Predictions of a model fitted to DFT for possibly hypothetical materials

When the NaF (100)/SiO<sub>2</sub> (001) (I-42d) interface is calculated with ML-r2SCAN+rVV10 with HSE06 band edges, the valence band offset (NaF relative to SiO<sub>2</sub>) is 0.66 eV. We ran ML-r2SCAN+rVV10 with HSE06 band edges on the Cu<sub>2</sub>HgGeS<sub>4</sub> (110)/CuInO<sub>2</sub> (01-12) interface and found that its valence band offset (Cu<sub>2</sub>HgGeS<sub>4</sub> relative to CuInO<sub>2</sub>) is 0.23 eV. We ran ML-r2SCAN+rVV10 with HSE06 band edges on the cubic GeTe (110)/CsHgF<sub>3</sub> (100) interface and found that its valence band offset (GeTe relative to CsHgF<sub>3</sub>) is 2.16 eV. When Pnma SrY2O4(001) on I4/mmm Bi2O2Se(103) is calculated with ML-r2SCAN+rVV10 with HSE06 band edges, the valence band offset (SrY<sub>2</sub>O<sub>4</sub> relative to Bi<sub>2</sub>O<sub>2</sub>Se) is -1.53 eV. We ran ML-r2SCAN+rVV10 with HSE06 band edges on the CaCl<sub>2</sub> (010)/AlInAs<sub>2</sub> (001) [zincblende (100)] interface and found that its valence band offset (CaCl<sub>2</sub> relative to AlInAs<sub>2</sub>) is -3.50 eV. We ran ML-r2SCAN+rVV10 with HSE06 band edges on the NaNO<sub>3</sub> (0001)/BaSrTi<sub>2</sub>O<sub>6</sub> (110) [perovskite (100)] interface and found that its valence band offset (NaNO<sub>3</sub> relative to BaSrTi<sub>2</sub>O<sub>6</sub>) is -1.35 eV. When the Xe (111)/CaTiSiO<sub>5</sub> (100) interface is calculated with ML-r2SCAN+rVV10 with HSE06 band edges, the valence band offset (Xe relative to CaTiSiO<sub>5</sub>) is 0.11 eV. We ran ML-r2SCAN+rVV10 with HSE06 band edges on P42/mnm MgF2(100) on P63/mmc GaS(0001) and found that its valence band offset (MgF<sub>2</sub> relative to GaS) is -5.33 eV. When the cubic La<sub>2</sub>O<sub>3</sub> (110)/SrTiN<sub>2</sub> (001) interface is calculated with ML-r2SCAN+rVV10 with HSE06 band edges, the valence band offset (La<sub>2</sub>O<sub>3</sub> relative to SrTiN<sub>2</sub>) is -2.27 eV. We ran ML-r2SCAN+rVV10 with HSE06 band edges on the SrCuAs (10-12)/InGaAs<sub>2</sub> (001) [zincblende (100)] interface and found that its valence band offset (SrCuAs relative to InGaAs<sub>2</sub>) is 0.62 eV. When the ZrMo<sub>2</sub>O<sub>8</sub> (001)/InP (110) interface is calculated with ML-r2SCAN+rVV10 with HSE06 band edges, the valence band offset (ZrMo<sub>2</sub>O<sub>8</sub> relative to InP) is -3.20 eV. When the PtS<sub>2</sub> (0001)/SrMg<sub>2</sub>Sb<sub>2</sub> (0001) interface is calculated with ML-r2SCAN+rVV10 with HSE06 band edges, the valence band offset (PtS<sub>2</sub> relative to SrMg<sub>2</sub>Sb<sub>2</sub>) is -0.85 eV.